Calculated results with some random noise added

P diffusing interstitially in zincblende BN (q=+1) was studied in approximate HSE (remark: At the highest saddle the closed shell isn't the lowest electronic state), where its migration barrier (in all three dimensions) equals 4.4 eV.
A vacant Ge site adjacent to a H interstitial defect in alpha-quartz GeO₂ was studied in approximate HSE (remark: v_Ge–H_i can rearrange into a lower defect), where its transition level above valence band (0/-1) equals 3 eV.
Within approximate HSE, a vacancy of N next to interstitial H in beta-Si3N4 (P63/m) (remark: the host may rearrange around v_N–H_i(0)) is found to have a binding energy (positive if they attract) (between neutral defects) of 3.67 eV.
Within approximate HSE, a N-for-O substitution adjacent to a Si-for-Zr substitution in monoclinic ZrO₂ (P2₁/c, no. 14) (remark: N_O–Si_Zr(+4) has rearranged away from the named sites) is found to have a transition level above valence band (+4/+3) of 1.88 eV.
Within approximate HSE, Cu on Zn's site next to Na on Zn's site in wurtzite ZnO (P63mc) is found to have a transition level above valence band (0/-1) of 0.68 eV.
A Ca-for-Ga substitution adjacent to a vacant Ga site in beta-Ga₂O₃ (C2/m, no. 12) was studied in approximate HSE (remark: Ca_Ga–v_Ga can rearrange into a lower defect; the host may rearrange around v_Ga(-2); v_Ga can rearrange into a lower defect), where its binding energy (positive if they attract) (Fermi level at mid-gap) equals 0.22 eV.
A Si-for-Hf substitution adjacent to a vacant Hf site in o-HfO₂ (Pca2₁, no. 29) was studied in approximate HSE (remark: the host may rearrange around Si_Hf–v_Hf(-2); v_Hf can rearrange into a lower defect), where its binding energy (positive if they attract) (Si_Hf(0) + v_Hf(-2) → Si_Hf–v_Hf(-2)) equals 0.78 eV.
A Ga-for-Al substitution adjacent to a vacant O site in sapphire (Al₂O₃) was studied in approximate HSE, where its binding energy (positive if they attract) (between neutral defects) equals 1.39 eV.
B diffusing interstitially in wurtzite GaN (q=+3) was studied in approximate r²SCAN, where its migration barrier (within the (0 0 1) plane) equals 1.33 eV.
An As-for-Si substitution adjacent to a Ga-for-Si substitution in α-quartz SiO₂ was studied in approximate HSE, where its binding energy (positive if they attract) (between neutral defects) equals 4.64 eV.
An O-for-C substitution adjacent to an O-for-C substitution in 4H-SiC (P6₃mc, no. 186) was studied in approximate HSE, where its transition level above valence band (+2/0) equals 1.97 eV.
A Be-for-Al substitution adjacent to a H interstitial defect in zincblende AlAs (F4̄3m, no. 216) was studied in approximate HSE, where its binding energy (positive if they attract) (Be_Al(-1) + H_i(+1) → Be_Al–H_i(0)) equals 1.25 eV.
Within approximate HSE, a selenium–tungsten divacancy in 2H-WSe₂ (remark: the host may rearrange around v_Se–v_W(-2)) is found to have a binding energy (positive if they attract) (v_Se(0) + v_W(-2) → v_Se–v_W(-2)) of 1.9 eV.
Within approximate HSE, Ga on the As site adjacent to an O-for-As substitution in cubic GaAs (remark: the host may rearrange around Ga_As–O_As(-3); at or just beyond a band edge in HSE06) is found to have a transition level below conduction band (-1/-3) of -0.11 eV.
Within approximate r²SCAN, diffusion of the Ti_In-Va_In complex in bixbyite In₂O₃ (q=-2) (remark: The lowest form's or the saddle's largest moves, in the smaller cell and then in HSE06, add up to over 0.8 Å, so HSE06's value is less sure) is found to have a migration barrier (in all three dimensions) of 2.72 eV.
Within approximate HSE, Ga on Hf's site next to Mg on Hf's site in HfZrO4 (Pc) (an ordered alloy) (remark: some electrons of Ga_Hf–Mg_Hf(-5) may be the host's own; Ga_Hf–Mg_Hf(-5) may not be converged; the host may rearrange around Ga_Hf–Mg_Hf(-5)) is found to have a transition level above valence band (-3/-5) of 6.16 eV.
Within approximate HSE, a N-for-O substitution in rutile SnO₂ (P4₂/mnm, no. 136) is found to have a transition level below conduction band (0/-1) of 0.1 eV.